Machine-learning estimates, not calculations

Calculations on P63/mmc Mo2GaC(0001) on Fm-3m ZrB12(100) with ML-predicted r2SCAN+rVV10 yield an ideal work of separation of 4.9 J/m².

With ML-predicted r2SCAN+rVV10, we obtain for P42/mnm CoF2(101) on P-3m1 MgI2(0001) an ideal work of separation of 0.26 J/m².

With ML-predicted r2SCAN+rVV10, we obtain for GdNbO4(110) covered by Ni2B(101) (remark: this method failed a lab check: work of separation) an ideal work of separation of 1.33 J/m².

With ML-predicted r2SCAN+rVV10, we obtain for orthorhombic CsPbBr3(010) covered by Nb2GaC(0001) (remark: this method failed a lab check: work of separation) an ideal work of separation of 1.75 J/m².

Calculations on ZrGe2(021) covered by hexagonal C(0001) with ML-predicted r2SCAN+rVV10 yield an ideal work of separation of 0.41 J/m².

Calculations on a Hf(0001)/fluorite-type SrF2(111) stack with ML-predicted r2SCAN+rVV10 (remark: this method failed a lab check: a work of adhesion's change between two substrates) yield an ideal work of separation of 0.79 J/m².

With ML-predicted r2SCAN+rVV10, we obtain for P21/c NdS2(100) on Pnma GeS(100) an ideal work of separation of 0.46 J/m².

Calculations on RuAs2(101) covered by TbTe(100) with ML-predicted r2SCAN+rVV10 (remark: this method failed a lab check: work of separation) yield an ideal work of separation of 1.78 J/m².

With ML-predicted r2SCAN+rVV10, we obtain for HoS(100) covered by CaAg(001) an ideal work of separation of 1.17 J/m².

With ML-predicted r2SCAN+rVV10, we obtain for hexagonal ZnS(10-10) covered by TaN(10-11) (P-6m2) (remark: this method failed a lab check: work of separation) an ideal work of separation of 1.87 J/m².

Calculations on SrTe(100) covered by TmMg(100) with ML-predicted r2SCAN+rVV10 (remark: this method failed a lab check: work of separation) yield an ideal work of separation of 0.92 J/m².

With ML-predicted r2SCAN+rVV10, we obtain for BaZnF4(010) covered by LuIr2(110) (remark: this method failed a lab check: work of separation) an ideal work of separation of 1.15 J/m².

With ML-predicted r2SCAN+rVV10, we obtain for cubic HfO2(111) covered by CaAg(010) (remark: this method failed a lab check: work of separation) an ideal work of separation of 1.02 J/m².

With ML-predicted r2SCAN+rVV10, we obtain for Sr(111) on B-ended MgB2(10−14) (aluminium diboride structure) (remark: this method has passed no lab check, and failed one on pairs that react) an ideal work of separation of 1.75 J/m².

With ML-predicted r2SCAN+rVV10, we obtain for TlCl(110) covered by PtGe(101) (remark: this method failed a lab check: work of separation) an ideal work of separation of 0.76 J/m².

Calculations on TaTe2(20-1) covered by CuAl2(211) with ML-predicted r2SCAN+rVV10 yield an ideal work of separation of 0.85 J/m².